Q: What does ML-r2SCAN give for crystalline TaBiN₂/a-HfSiO₄ (remark: a learned potential made the glass)?
A: The unrelaxed interfacial separation energy per unit area is 0.68 J m-2.

Q: What does ML-r2SCAN give for Tl₃Mn/a-HfO₂ (remark: a learned potential made the glass)?
A: The unrelaxed interfacial separation energy per unit area is 0.38 J m-2.

Task: estimate the ML-r2SCAN result for crystalline triniobium aluminide/a-ZrO₂ (remark: a learned potential made the glass).
Answer: unrelaxed interfacial separation energy per unit area 3.10 J m-2

Task: estimate the ML-r2SCAN result for crystalline IrPt on amorphous ZrO2 with 2 O/nm² between them (remark: a learned potential made the glass).
Answer: unrelaxed interfacial separation energy per unit area 1.94 J m-2

Task: estimate the ML-r2SCAN result for HfIn/a-ZrO₂ (remark: a learned potential made the glass).
Answer: unrelaxed interfacial separation energy per unit area 2.09 J m-2

Task: estimate the ML-r2SCAN result for Ru₃Hf/a-Al₂O₃, interfacial oxygen 2 nm⁻² (remark: a learned potential made the glass).
Answer: unrelaxed interfacial separation energy per unit area 2.64 J m-2

Q: What does ML-r2SCAN give for ScZr/a-SiO₂ (remark: a learned potential made the glass)?
A: The unrelaxed interfacial separation energy per unit area is 3.51 J m-2.

Q: What does ML-r2SCAN give for Rh₃Zn/a-Al₂O₃ (remark: a learned potential made the glass)?
A: The unrelaxed interfacial separation energy per unit area is 1.27 J m-2.

Task: estimate the ML-r2SCAN result for crystalline Ti₃AlN₄/a-ZrO₂ (remark: a learned potential made the glass).
Answer: unrelaxed interfacial separation energy per unit area 2.24 J m-2

Q: What does ML-r2SCAN give for Ru₃Ta/a-HfSiO₄ (remark: a learned potential made the glass)?
A: The unrelaxed interfacial separation energy per unit area is 1.39 J m-2.

Task: estimate the ML-r2SCAN result for crystalline Nb₃MoN₄/a-ZrO₂, interfacial oxygen 2 nm⁻² (remark: a learned potential made the glass).
Answer: unrelaxed interfacial separation energy per unit area 3.84 J m-2

Q: What does ML-r2SCAN give for Al3Ag on amorphous Al2O3 (remark: a learned potential made the glass)?
A: The unrelaxed interfacial separation energy per unit area is 1.53 J m-2.